Every entry in this file is a machine-learned estimate of what the listed functional would return, not a calculated or measured result. Some random noise has been added.

The work of separation (relaxed, with the impurity staying on whichever surface gives the lower energy) obtained with estimated r²SCAN for HfN (110) coated with Au (111), with boron impurities at 9.7e14 cm⁻² at the boundary (remark: not checked against measurements) is about 1.9 J/m2.
The estimated HSE06 prediction for the binding energy of the added interstitial of the defect in silicon-I made by adding an extra silver atom between lattice sites to the Ga4V cluster (remark: all defects neutral) is about 3.12 eV.
Estimated r²SCAN puts the segregation energy (best interface site versus semiconductor bulk, negative values favour pile-up) for an interstitial sulfur atom at the interface of Ge (001) with an overlayer of a-La0.6Al0.4O1.5 (remark: an idealized interface; a learned potential made the glass) at -2.25 eV.
With the estimated r2SCAN+rVV10 functional, the relaxed work of separation for the W (110)/Si-terminated Ti3SiC2 (0001) stack with an amount of hydrogen equivalent to 0.83 ML between the layers (remark: this method has passed no lab check, and failed one on pairs that react) works out to 2.22 J/m2.
Estimated HSE06 | Li on B's site next to S on As's site in cubic BAs (F-43m) | binding energy of the complex for neutral defects (positive if bound) | 2.6 eV
Applied to the Cr3Ge (A15)/SiGe (001) interface with one nickel atom in an interstitial position (remark: an idealized interface), estimated r²SCAN gives the best-site segregation energy (interface minus semiconductor interior) as -2.2 eV.
If you need the bulk-to-interface segregation energy for a substitutional arsenic atom located at the SiGe (001)/Pt boundary (remark: an idealized interface), estimated r²SCAN gives -0.54 eV.
The estimated r2SCAN+rVV10 value of the relaxed work of separation for Pt (111) on ZnO (10-10) with a sheet density of 2.0e14 hydrogen atoms per cm² where the two meet (remark: this method failed a lab check: a work of adhesion's change between two substrates) is 1.8 J/m2.
For the relaxed film-substrate work of separation of the Sr (001)-on-Zr-terminated ZrB2 (0001) interface carrying 4.8e14 boron atoms per square centimetre (remark: this method has passed no lab check, and failed one on pairs that react), estimated r2SCAN+rVV10 yields 2.1 J/m2.
